- Pd3Bi4 (R-3m): ML-r2SCAN+rVV10 Pugh's ratio B/G 3.86
- AuPt4 (R-3m): ML-r2SCAN meta-GGA ratio of absorption cross-section to particle volume for a small sphere suspended in water at wavelengths of 400 to 700 nm 13.3 μm²/μm³
- Al4Au3La2Ru (P-4m2): ML-r2SCAN meta-GGA predicted E_g (with SOC) 0.00 eV
- CrMn4Ta5 (P4/mmm): ML-r2SCAN meta-GGA spin polarisation P(E_F) -38 %
- ordered BeSe0.5S0.5 (R3): ML-r2SCAN meta-GGA effective e_33 along the optimum direction 0.31 C/m2
- Al5Ge6Hf4Rh8 (R-3): ML-r2SCAN meta-GGA reflectance (λ = 650 nm) 50.2 %
- ScZnPO (I4/mcm), at 300 K: ML-r2SCAN meta-GGA median phonon scattering time for heat-carrying modes 3.59 ps
- Ag2BaSSnTe3 (P1): ML-r2SCAN+rVV10 Debye temperature T_D 149 K